At the ML-DFT (r2SCAN) level, the (100) CuInCrTe3 surface (P21/m) shows a DFT-r2SCAN adsorption energy of atomic hydrogen of 0.6 eV.

At the ML-r2SCAN+rVV10 level, the (10-1) surface of Mg2(GaO3)(OH) (P21) shows a VBM depth below vacuum of 6.0 eV.

At the ML-HSE06 + spin-orbit coupling level, Si/Ge0.90625Sn0.09375 on Si(001) (remark: this method failed a lab check) shows a valence band offset ΔEv (positive if lower in Ge0.90625Sn0.09375) of -1.3 eV.

According to ML-DFT (r2SCAN), Cs4Rb6Po2O11 (R-3) has a r2SCAN-calculated ε_inf of 3.2.